Q: What does ML-r2SCAN with HSE06 band edges give for the Ta$_\text{S}$ defect in AuTaS$_{3}$ (space group Pnma) (remark: further charges may be stable)?
A: The charge-state transition level (0/1-) referenced to the VBM is 0.75 eV.

Task: estimate the ML-r2SCAN+D3 result for glassy Se$_{0.63}$Sb$_{0.25}$Ge$_{0.06}$Mn$_{0.06}$ (remark: a learned potential made the glass).
Answer: predicted energy gap excluding band tails 1.43 eV

Q: What does ML-r2SCAN+rVV10 with HSE06 band edges give for the AlInN$_{2}$(110) [wurtzite (10-10)]/ThO$_{2}$(111) heterojunction?
A: The valence band offset (film relative to the substrate) is 1.59 eV.

Q: What does ML-HSE give for Lu$_{15}$Cu$_{2}$Ag$_{3}$O$_{30}$ (space group R3)?
A: The predicted bandgap energy is 1.39 eV.